Approximate values from a learned model for materials that may not exist (not calculations)

With ML-r²SCAN+rVV10, we obtain for Nb7CeTeS13 in R32 a predicted band-gap energy of 0.0 eV.

Calculations on Ti2Ge3 in Pmmn with ML-r2SCAN meta-GGA yield a predicted band-gap energy of 0.0 eV.